Estimated by a model fitted to DFT

When the B(C)–Mg(Si) complex in 4H-carborundum is calculated with ML-estimated HSE06 hybrid DFT, the binding energy (positive if they attract) (B_C(-1) + Mg_Si(0) → B_C–Mg_Si(-1)) is 1.14 eV.
When N migration by the vacancy mechanism in HfO2 (P21/c) (monoclinic, on O's site, paired with a vacancy of O, charge +1) is calculated with ML-estimated r2SCAN meta-GGA, the migration barrier is 2.25 eV.